Mg3NaB7C7 [C2/m, No. 12] was studied in ML-r2SCAN, where its static dielectric constant equals 14.2. Within ML-r2SCAN, Na6Zn3Y4O12 [R3c, No. 161] is found to have a static dielectric constant of 13.0. Within ML-r2SCAN, BeWO3 [P21/c] is found to have a static dielectric constant of 15.5. Cs4Si3Te3S3 [R3, No. 146] was studied in ML-r2SCAN and r2SCAN+rVV10, where its static dielectric constant equals 6.7. Within ML-r2SCAN+U and HSE06, ScGa(PO4)2 [P1] is found to have a static dielectric constant of 8.2. Within ML-r2SCAN, ordered Ba0.5Sr0.5La2BeB2O8 [P21, No. 4] is found to have a static dielectric constant of 16.6. CaMnHf2Se6 [P212121] was studied in ML-r2SCAN, where its static dielectric constant equals 23.4. CaFe2O4-type Y2SrO4 was studied in ML-r2SCANh, where its static dielectric constant equals 18.3. ordered Sc0.125Al0.875N [Cm, No. 8] was studied in ML-r2SCANh, where its static dielectric constant equals 8.7. Within ML-r2SCAN and r2SCAN+rVV10, HfCs16Se10 [Cm, No. 8] is found to have a static dielectric constant of 7.5. Cu4BeNa2Si4Se8 [P-1, No. 2] was studied in ML-r2SCAN, where its static dielectric constant equals 11.8. Within ML-r2SCANh, Bi5Y3O12 [Ia-3d, No. 230] is found to have a static dielectric constant of 25.7. Within ML-r2SCAN, LuNaF4 [P3, No. 143] is found to have a static dielectric constant of 9.2. Within ML-r2SCAN+U and HSE06, Mg2FeP2O8 [P-1, No. 2] is found to have a static dielectric constant of 6.8. Co2FeBa3Br12 [I41/amd, No. 141] was studied in ML-r2SCAN+U+rVV10 and HSE06, where its static dielectric constant equals 9.1. Within ML-r2SCAN, LuIn(PO4)2 [Pna21] is found to have a static dielectric constant of 9.1. ordered Sc2Si0.5Ge0.5S5 [P-1, No. 2] was studied in ML-r2SCAN and r2SCAN+rVV10, where its static dielectric constant equals 13.0. Within ML-r2SCAN, NaTiO(AsO4) [P21/c] is found to have a static dielectric constant of 18.3. Within ML-r2SCAN, BaMg3Be3ZnO8 [I-42d] is found to have a static dielectric constant of 11.3. Within ML-r2SCANh, Hf7Al15MgAsO40 [Pm, No. 6] is found to have a static dielectric constant of 12.1. Within ML-r2SCAN+rVV10, Hg2BaSe3 [Cmcm, No. 63] is found to have a static dielectric constant of 22.9. Within ML-r2SCAN+U and HSE06, CaMgMnF6 [P-31c] is found to have a static dielectric constant of 6.6. Within ML-r2SCAN and r2SCAN+rVV10, InZnNaAs2 [P1, No. 1] is found to have a static dielectric constant of 19.3. Ta2Mg3O8 [C2/c, No. 15] was studied in ML-r2SCAN, where its static dielectric constant equals 11.1. Within ML-r2SCAN, C6H13FO5 [P21, No. 4] is found to have a static dielectric constant of 3.88. Within ML-HSEsol, ordered Hg0.5Zn0.5Te0.25Se0.75 [C2, No. 5] is found to have a static dielectric constant of 14.5. Within ML-r2SCAN, BeV6Mo3O25 [P21212] is found to have a static dielectric constant of 20.0. MoMnTeO6 [P21212, No. 18] was studied in ML-r2SCAN, where its static dielectric constant equals 18.1. Within ML-r2SCAN+rVV10, CuBiSe2 [P3m1, No. 156] is found to have a static dielectric constant of 57.7. ZnSrCaN2 [I4mm, No. 107] was studied in ML-r2SCAN, where its static dielectric constant equals 16.5. Mo5O12 [C2, No. 5] was studied in ML-r2SCAN+U and HSE06, where its static dielectric constant equals 15.3. Ru2VTaSb2 [Pm, No. 6] was studied in ML-r2SCAN, where its static dielectric constant equals 38.0.